Calculated results with some random noise added

bixbyite In2O3 (Ia-3), Mo_In substitution paired with tin on the indium site | approximate HSE06 | binding energy of the pair in charge state +3 -0.98 eV
zircon, ZrSiO4, complex of N in place of one O atom and substitutional Y on the Zr sublattice | approximate HSE06 | pair binding energy (N_O(-1) + Y_Zr(-1) → N_O–Y_Zr(-2)) -0.28 eV
HfSiO4 (I41/amd), Al on Si's site next to P on Si's site | approximate HSE06 | binding energy of the 0 complex 0.19 eV
alpha-Al2O3 (R-3c), substitutional zinc on the aluminum sublattice next to a copper atom at an interstitial site | approximate HSE06 (remark: the host may rearrange around Zn_Al–Cu_i(-2); Zn_Al–Cu_i can rearrange into a lower defect; the host may rearrange around Cu_i(-1)) | binding energy (positive if they attract) (Zn_Al(-1) + Cu_i(-1) → Zn_Al–Cu_i(-2)) 0.06 eV